ML estimates for real and hypothetical materials

With ML-r2SCAN+rVV10, we obtain for 2L-TaSe$_{2}$Br$_{2}$ (SG 12) (remark: this method failed a lab check) a work of separation of 0.23 J m-2.
Calculations on the CoAl(110)–LaOCl(001) interface with ML-r2SCAN+rVV10 (remark: this method failed a lab check) yield a work of separation of 0.4 J m-2.